compound	space group	functional	estimated minimum direct energy gap [eV]
monoclinic BiSb$_2$Se$_5$	P2$_1$/m	ML-hybrid DFT (HSE06)	0.68
KTiF5	Imma	ML-hybrid DFT (HSE06)	6.36